# Estimates from a network trained on simulations for materials that may not exist (not simulated directly)

Formula & Symmetry & Method & Result \\
\hline
tetragonal CuRbO & I4/mmm & ML-r2SCAN & strongest infrared line wavenumber 587 cm^-1 \\
hexagonal Mo$_{3}$Sn$_{4}$Al$_{6}$La & P$\bar{6}$m2 & ML-r2SCAN & Young modulus 159 GPa \\